Estimates from a network trained on simulations (not first-principles results)

Within ML-r²SCAN, MgAl2SiO6 (space group R-3m) is found to have an electronic contribution to the dielectric constant of 3.0.
ordered Sn0.25Ge0.75S (space group Pm) was studied in ML-r²SCAN, where its ε∞ (r2SCAN) equals 11.
amorphous Zr$_{0.72}$Hf$_{0.19}$Al$_{0.09}$O$_{0.86}$N$_{0.73}$ was studied in ML-r2SCAN+rVV10 (remark: a learned potential made the glass), where its formation energy equals -2.7 eV/atom.
Ba3Ca8Cu7Ge9 (space group P1) was studied in ML-r²SCAN, where its bulk modulus equals 51 GPa.
Within ML-r2SCAN+rVV10 with HSE06 band edges, monolayer HfS2 on NiTe2 (remark: this method failed a lab check) is found to have an electron injection barrier of 0.3 eV.
YCd3 (space group Cmcm) was studied in ML-r²SCAN, where its ρ(300 K) equals 19 micro-ohm cm.
Within ML-r2SCAN+rVV10, V2AlC(0001) (P6_3/mmc) on PbBi2S4(100) (Pnma) (remark: this method failed a lab check) is found to have a work of separation of 3.2 J m-2.
Within ML-HSE06, Pb2TiO6 (space group Pbcn) is found to have an estimated energy gap of 2.2 eV.
Na2GdOsO6 (space group C2/m) was studied in ML-r²SCAN, where its unscreened plasma frequency equals 1.3 eV.
Within ML-r²SCAN, Ca2AuAs (space group Cmcm) is found to have an unscreened plasma frequency of 1.2 eV.
Within ML-r2SCAN+rVV10, Gd2AgGe3 (space group Fddd) is found to have a bulk modulus of 87 GPa.
Within ML-r2SCAN+rVV10, R-3m Sb(0001) on I4/mmm SnF4(001) (remark: this method failed a lab check) is found to have a work of separation of 0.3 J m-2.
Within ML-r2SCAN+rVV10, monolayer MoSe2 on 1T-TaSe2 is found to have an unrelaxed work of adhesion of 0.3 J m-2.
Within ML-r2SCAN+rVV10, Ga(010) on Bi2O3(−101) (bismite structure) (remark: this method failed a lab check) is found to have a work of separation of 0.7 J m-2.
Within ML-r2SCAN and r2SCAN+rVV10, Na2BaTe2 (space group P-3m1) is found to have an electronic contribution to the dielectric constant of 4.6.
Within an ML model of a dielectric-dependent hybrid + spin-orbit coupling, the junction between KSbO3 and KTaO3, pseudomorphic on Ba0.5Ca0.5TiO3(001) (remark: this method failed a lab check) is found to have a valence band lineup (first layer measured from the second layer) of -0.2 eV.